ML-HSE06 predicts that Bi2MgS4 (Pnma) has an estimated band gap of 2.16 eV.
ML-r2SCAN predicts that ordered AgTe0.5Se1.5 (Immm) has a shear modulus of 20.0 GPa.
ML-r2SCAN+rVV10 predicts that amorphous bismuth-arsenic-selenium (24 at.% Bi, 17 at.% As and 59 at.% Se) (remark: a learned potential made the glass) has a Young's modulus of 19.5 GPa.
ML-r2SCAN predicts that HfO2 with a Zn overlayer (remark: a learned potential made the glass; this method failed a lab check) has an effective work function of 3.85 eV.
ML-r2SCAN predicts that amorphous Fe74Co14B12 (remark: a learned potential made the glass) has a formation energy of 0.06 eV/atom.
ML-r2SCAN predicts that the (103) facet of D8m Cr5Si3 has a work function of 4.43 eV.
ML-r2SCAN predicts that Li7SbTe2 (Imm2) has a formation energy of -0.98 eV/atom.
ML-r2SCAN+U+rVV10 gives RbTl2TiCl6 (P-1) an estimated band gap of 1.72 eV.
ML-PBEsol gives SrNb6S8 (P-6) a bulk modulus of 119 GPa.
ML-r2SCAN with HSE06's shift predicts that amorphous Hf66Al25Si9 oxynitride with 30% N (remark: a learned potential made the glass; this method failed a lab check) has an estimated Tauc gap of 3.94 eV.
ML-PBEsol gives the (100) facet of NbRuBe (P4mm) a work function of 4.06 eV.
an ML model of a dielectric-dependent hybrid with spin–orbit coupling predicts that the BaTiO3/PbSnO3 interface on a (001) Ba0.5Sr0.5TiO3 substrate (remark: this method failed a lab check) has a hole barrier from the first layer into the second of -0.23 eV.
ML-r2SCAN predicts that Al4FeNiGe2 (P6_3/mmc) has a formation energy of -0.22 eV/atom.
ML-r2SCAN+rVV10 predicts that a Hf (10-10) contact to 1L-BiOI has a unrelaxed work of separation of 1.11 J/m².
ML-r2SCAN predicts that the (113) facet of Hf4NbIn3 (P4/mmm) has a work function of 4.14 eV.
ML-r2SCAN predicts that Al5GaAs2P4 (C2) has a formation energy of -0.65 eV/atom.
ML-r2SCAN+rVV10 predicts that a film of cubic GeTe (111) on tetragonal LaCuOS (102), lattice match 3 (remark: this method failed a lab check) has a work of separation of 0.66 J/m².
ML-r2SCAN+rVV10 with HSE06 band edges gives Fm-3m Pt(100) on I4mm Pb2ZrTiO6(110) [perovskite (100)] (remark: this method failed a lab check) an electron barrier of 1.64 eV.
ML-HSE06 gives Cr4Ni15Ir5 (P3m1) an estimated band gap of 0.00 eV.
ML-r2SCAN+rVV10 with HSE06 band edges gives Fm-3m TiC(100) on P-3m1 ThCu2P2(0001) (remark: this method failed a lab check) an electron barrier of 0.05 eV.
ML-r2SCAN+rVV10 with HSE06 band edges predicts that Al substituting for Mg in Mg3Hg4Se7 (P-1) (under the most favorable growth conditions for the defect) (remark: further charges may be stable) has a formation energy with Fermi level in mid gap of -0.35 eV.
ML-r2SCAN predicts that SnAg8In2 (C2/m) has a formation energy of 0.01 eV/atom.
ML-r2SCAN with HSE06 band edges gives F substituting for O in Ta9VO25 (I-4) (remark: further charges may be stable) a transition level above valence band (+1/0) of 3.19 eV.
ML-r2SCAN+U predicts that a neutral O vacancy in BaMoAs2O7 (P-1) (O-rich) has a formation energy of 3.04 eV.